{"formula": "BaMgZnSb2", "sg": "Cmc21", "xc": "ML-r²SCAN+rVV10", "phonon free energy at 100 K [meV/atom]": 15}
{"formula": "Sc6Co7Al16", "sg": "No. 225", "xc": "ML-r2SCAN meta-GGA", "phonon free energy at 100 K [meV/atom]": 45}
{"formula": "Te2SnSe3F2", "sg": "No. 62", "xc": "ML-r2SCAN meta-GGA", "phonon free energy at 100 K [meV/atom]": 20}
{"formula": "MnS2 (manganese disulfide)", "sg": "No. 224", "xc": "ML-r²SCAN+rVV10", "phonon free energy at 100 K [meV/atom]": 41}
{"formula": "Sr3YSi7Pd15Rh", "sg": "No. 20", "xc": "ML-r2SCAN meta-GGA", "phonon free energy at 100 K [meV/atom]": 26}
{"formula": "Sc3GaB2N6", "sg": "P21/m", "xc": "ML-r2SCAN meta-GGA", "phonon free energy at 100 K [meV/atom]": 93}
{"formula": "Fe3Si (triiron silicide)", "sg": "No. 62", "xc": "ML-r2SCAN meta-GGA", "phonon free energy at 100 K [meV/atom]": 42}
{"formula": "akdalaite (Al5O7(OH))", "xc": "ML-r2SCAN meta-GGA", "phonon free energy at 100 K [meV/atom]": 109}
{"formula": "YGa3N4", "sg": "No. 36", "xc": "ML-r2SCAN meta-GGA", "phonon free energy at 100 K [meV/atom]": 69}
{"formula": "SrPbGaTaO6", "sg": "No. 146", "xc": "ML-r2SCAN meta-GGA", "phonon free energy at 100 K [meV/atom]": 54}
{"formula": "Ru3GeO", "sg": "Cmcm", "xc": "ML-r2SCAN meta-GGA", "phonon free energy at 100 K [meV/atom]": 41}
{"formula": "Sr3MgGe2O8", "sg": "No. 15", "xc": "ML-r2SCAN meta-GGA", "phonon free energy at 100 K [meV/atom]": 60}
{"formula": "Ca2Ru3O8", "sg": "No. 166", "xc": "ML-r2SCAN meta-GGA", "phonon free energy at 100 K [meV/atom]": 66}
{"formula": "TiTa2Fe2CoAs3", "sg": "No. 44", "xc": "ML-r2SCAN meta-GGA", "phonon free energy at 100 K [meV/atom]": 38}
{"formula": "AsO2F", "sg": "No. 15", "xc": "ML-r2SCAN meta-GGA", "phonon free energy at 100 K [meV/atom]": 76}
{"formula": "NaInTe2O8", "sg": "P-1", "xc": "ML-r2SCAN meta-GGA", "phonon free energy at 100 K [meV/atom]": 67}
{"formula": "Y(CH3ON)2(HCO2)3", "sg": "No. 5", "xc": "ML-r2SCAN meta-GGA", "phonon free energy at 100 K [meV/atom]": 184}
{"formula": "SrClF (strontium chlorofluoride)", "sg": "No. 129", "xc": "ML-r2SCAN meta-GGA", "phonon free energy at 100 K [meV/atom]": 30}
{"formula": "Hf4Ti3Rh9C7", "sg": "No. 216", "xc": "ML-r2SCAN meta-GGA", "phonon free energy at 100 K [meV/atom]": 50}
{"formula": "K2NaInP2", "sg": "No. 72", "xc": "ML-r²SCAN+rVV10", "phonon free energy at 100 K [meV/atom]": 24}
{"formula": "Zn2Si2SbP3", "sg": "No. 5", "xc": "ML-r2SCAN meta-GGA", "phonon free energy at 100 K [meV/atom]": 44}
{"formula": "BaLu2O4", "sg": "No. 63", "xc": "ML-r2SCAN meta-GGA", "phonon free energy at 100 K [meV/atom]": 47}
{"formula": "CaGeO4", "sg": "No. 1", "xc": "ML-r2SCAN meta-GGA", "phonon free energy at 100 K [meV/atom]": 71}
{"formula": "Mn3VCo4Te4O24", "sg": "No. 12", "xc": "ML-r²SCAN+U", "phonon free energy at 100 K [meV/atom]": 73}